ML estimates for possibly hypothetical materials (not calculations):

Formula & Symmetry & Theory & Predicted band gap [eV] \\
\hline
Ra2Al2O5 & Imma, no. 74 & ML-hybrid DFT (HSE06) & 3.72 \\
RaPtS2 & Cmcm, no. 63 & ML-DD-r2SCANH with spin-orbit coupling & 1.47 \\
U3O7S & Pm & ML-hybrid DFT (HSE06) & 2.19 \\
Cs3MgCd2F9 & P-3m1, no. 164 & ML-hybrid DFT (HSE06) & 6.35 \\
GaPHI & P3m1, no. 156 & ML-hybrid DFT (HSE06) & 1.36 \\
Mg2Ge2AsP3 & C2, no. 5 & ML-GW (G0W0 from r2SCAN) & 2.25 \\
Cs3Pa2S5F2 & I4/mmm, no. 139 & ML-hybrid DFT (HSE06) & 1.15 \\
PtPo7O16 & C2/c & ML-hybrid DFT (HSE06) & 2.90 \\